Estimates for ideal, clean interfaces

compound & method & remark & work of separation (WoS) [J/m2] \\
\hline
film of Pm-3m TiRe(110) on P4/mmm SrNb4O6(001) & ML-predicted r²SCAN+rVV10 & - & 1.95 \\
film of Pm-3m VTc(100) on C2/m TaAs2(20-1) & ML-predicted r²SCAN+rVV10 & - & 3.61 \\
film of C2/m Sr2Ru3O10(10-1) on Fd-3m Si(110) & ML-predicted r²SCAN+rVV10 & this method failed a lab check: work of separation & 3.42 \\
film of P-31m CdAs2O6(10-10) on Fm-3m NaF(100) & ML-predicted r²SCAN+rVV10 & - & 0.3 \\